ML-r²SCAN predicts that the tetragonal Zn₂OS (1 0 3) surface in I4̄2d has a surface energy σ of 0.8 J m-2.

ML-r²SCAN gives the tetragonal LaRuSiN (0 0 1) surface in P4/nmm a surface energy σ of 1.1 J m-2.

ML-r2SCAN+rVV10 predicts that the rhombohedral ThMo₆Se₂S₆ (011̄2) surface in R3̄ has a surface energy σ of 1.0 J m-2.

ML-r²SCAN gives the tetragonal MgAl₂GeP₄ (1 0 3) surface in I4̄2m a surface energy σ of 1.0 J m-2.

ML-r²SCAN predicts that the rhombohedral Bi₃AsS₃ (101̄4) surface in R3m has a surface energy σ of 0.3 J m-2.

ML-r²SCAN gives the triclinic Sn₁₅WO₃₂ (1 1 1̄) surface in P1 a surface energy σ of 1.3 J m-2.

ML-r²SCAN gives the orthorhombic Ni₅Al (0 1 0) surface in Pmmn a surface energy σ of 2.4 J m-2.

ML-r2SCAN+rVV10 gives the (116) surface of Mg2SnP2Te in I-4m2 a surface energy σ of 0.7 J m-2.